Estimated by a model fitted to DFT

ML-predicted DFT-HSE06 gives Si on Hf's site next to interstitial Mn in monoclinic HfO2 (P21/c) a binding energy of the complex (> 0 is attractive) for Si_Hf^{×} + Mn_i^{••••} -> (Si_Hf–Mn_i)^{••••} of 1.81 eV.
ML-DFT-HSE06 gives the complex formed by Ga substituting for Al and N substituting for O in α-Al2O3 a binding energy of the complex (> 0 is attractive) for Ga_Al^{×} + N_O^{•••} -> (Ga_Al–N_O)^{•••} of 0.23 eV.
ML-estimated DFT-HSE06 gives the complex formed by Sb substituting for Zr and Sc substituting for Hf in ZrHfO4 (No. 7) (an ordered alloy) (remark: shallow levels aren't counted) a trap level Et − Ev (+1/0) of 0.56 eV.
estimated DFT-HSE06 predicts that the complex formed by a substitutional Te dopant and a Co interstitial in c-Si has a binding energy of the complex (> 0 is attractive) for Fermi energy at the conduction band edge of 0.45 eV.
ML-estimated DFT-HSE06 predicts that the complex formed by Fe substituting for Ti and Ga substituting for O in anatase (TiO2) (remark: shallow levels aren't counted) has a trap depth Ec − Et (+5/+4) of 2.56 eV.
surrogate DFT-HSE06 predicts that Cu on Ga's site next to interstitial Ga in β-Ga2O3 (C2/m) (remark: shallow levels aren't counted) has a trap level Et − Ev (+2/+1) of 1.33 eV.
ML-predicted DFT-HSE06 gives the complex formed by Al substituting for In and a F interstitial in ZnGaInO4 (No. 10) (an ordered alloy) (remark: shallow levels aren't counted) a trap depth Ec − Et (+1/0) of 2.38 eV.
surrogate DFT-HSE06 predicts that the complex formed by a Co interstitial and a H interstitial in zinc-blende SiC has a binding energy of the complex (> 0 is attractive) for Co_i^{•} + H_i^{•} + e⁻ -> (Co_i–H_i)^{•} of 1.03 eV.
ML-DFT-HSE06 gives the complex formed by Br substituting for O and N substituting for O in alpha-SnO a binding energy of the complex (> 0 is attractive) for Br_O^{•} + N_O′ -> (Br_O–N_O)^{×} of 0.36 eV.
ML-DFT-HSE06 predicts that the complex formed by La substituting for Si and Mg substituting for Si in beta-Si3N4 (No. 176) has a binding energy of the complex (> 0 is attractive) for La_Si′ + Mg_Si′′ -> (La_Si–Mg_Si)′′′ of -1.05 eV.
estimated DFT-HSE06 predicts that migration of the Ba_Zr–v_Zr pair in monoclinic ZrO2 (6- charge state) has a migration barrier of 2.95 eV.
estimated DFT-r2SCAN gives vacancy-mediated vanadium diffusion on the Ge sublattice in diamond-cubic Ge (2+ charge state) a migration barrier of 1.43 eV.